Calculated results with some random noise added

## wurtzite gallium(III) nitride, substitutional Sc on the Ga site paired with substitutional In on the Ga site (Sc_Ga–In_Ga)
approximate HSE06 results
binding energy (positive if they attract) (Fermi level at the valence band's top): -0.14 eV

## m-hafnium dioxide, substitutional Mg on the Hf site paired with substitutional Lu on the Hf site (Mg_Hf–Lu_Hf)
approximate HSE06 results
remark: the host may rearrange around Lu_Hf–Mg_Hf(-1)
binding energy (positive if they attract) (Lu_Hf(-1) + Mg_Hf(0) → Lu_Hf–Mg_Hf(-1)): 0.21 eV

## monoclinic zirconium oxide in P2_1/c, O-site vacancy paired with substitutional N on the O site (V_O–N_O)
approximate HSE06 results
binding energy (positive if they attract) (between neutral defects): 3.1 eV

## 4H-silicon carbide, N interstitial defect paired with substitutional Cl on the C site (N_i–Cl_C)
approximate HSE06 results
remark: Cl_C–N_i(+2) is lower with its parts further apart
transition level above valence band (+2/0): 0.94 eV